Crystal & Space group & Case & Functional & Remark & Result \\
\hline
TiMn2Co5 & I4/mmm & - & ML-DFT-r2SCAN & - & bulk modulus 166 GPa \\
film of a-B$_{2}$Hf$_{2}$O$_{7}$ on GaN & - & - & ML-r2SCAN with hybrid band edges & a learned potential made the glass; this method failed a lab check & electron barrier 2.83 eV \\
Ba2Te3 & Cmc21 & - & ML-HSEsol & without LO-TO splitting & highest zone-center phonon frequency 147 cm⁻¹ \\
Ca3Al12H3Cl3O20 & P-1 & - & ML-DFT-r2SCAN & - & formation energy -2.96 eV per atom \\
amorphous Si$_{0.49}$Ca$_{0.35}$Al$_{0.16}$O$_{1.57}$ & - & - & ML-r2SCAN with HSE06's shift & a learned potential made the glass; this method failed a lab check & predicted Tauc gap 6.41 eV \\
amorphous SiO$_{2}$/HfO$_{2}$ with a mixed-oxide dipole layer (75% Sn, 25% Pa) & - & - & ML-DFT-r2SCAN & a learned potential made the glass; this method failed a lab check; the HfO2 is largely crystalline & threshold shift -0.085 V \\
La3MoO7 & Cmcm & - & ML-DFT-HSE06 & - & formation energy -3.09 eV per atom \\
Cu(111) contact to single-layer PdSe$_{2}$ & - & - & ML-r2SCAN+rVV10 with HSE06 band edges & this method failed a lab check & electron barrier 0.91 eV \\
Sr2Y2Se5 & Pbam & Co on Sr's site & ML-r2SCAN with HSE06 band edges & further charges may be stable & transition level above valence band (0/-1) 1.60 eV \\
hexagonal GaBaAsO & P6$_{3}$mc, hexagonal & - & ML-DFT-r2SCAN & - & bulk modulus 58 GPa \\
orthorhombic lanthanum cobalt platinum germanide La$_{2}$CoPtGe$_{4}$ & Amm2, orthorhombic & - & ML-DFT-r2SCAN & - & plasma frequency 3.17 eV \\
monoclinic intermetallic La$_{2}$In$_{2}$Ga & C2/m, monoclinic & (110) surface & ML-DFT-r2SCAN & - & work function 3.18 eV \\
monoclinic C$_{10}$H$_{22}$N$_{2}$O$_{4}$Zn & C2/c, monoclinic & - & ML-r2SCAN+rVV10 & - & shear modulus 6.8 GPa \\
film of Ni(111) on Ta$_{2}$C(0001) & - & - & ML-r2SCAN+rVV10 & this method failed a lab check & work of separation 5.60 J/m² \\
triclinic SnAg$_{2}$BaTeS$_{3}$ & P1, triclinic & vacancy on the Ba sublattice (V$_\text{Ba}$) & ML-DFT-HSE06 & further charges may be stable & transition level above valence band (0/-1) 0.04 eV \\
monoclinic Sn$_{4}$Zn$_{2}$BrCl$_{3}$O$_{4}$ & Pm, monoclinic & - & ML-HSEsol & without LO-TO splitting & highest zone-center phonon frequency 637 cm⁻¹ \\